Output of a DFT surrogate for possibly hypothetical materials (not calculations):

compound & space group & theory & result \\
\hline
GaP(110) [F$\bar{4}$3m]/ZnAl$_{2}$O$_{4}$(100) [Fd$\bar{3}$m] heterostructure, lattice match 2 & - & ML-r2SCAN+rVV10 with HSE06 band edges & valence-band offset (GaP minus ZnAl$_{2}$O$_{4}$) 2.98 eV \\
CuMn$_{2}$F$_{4}$(116) surface & I4$_{1}$/amd & ML-r²SCAN & surface energy 0.37 J/m^2 \\